Estimates, from a fitted model

ML-estimated Debye temperature [K]
KCo2Sb2: 210
ZrGeRu: 400
Ba1.98Mn0.02TbCu3O6.85: 390
NiMgSb: 350
Ti2K2Sb2S: 200
Sr2HoHg3Ru4: 190
SiGe2W5: 370
Cr0.84Ni5.16 (space group Fm-3m): 480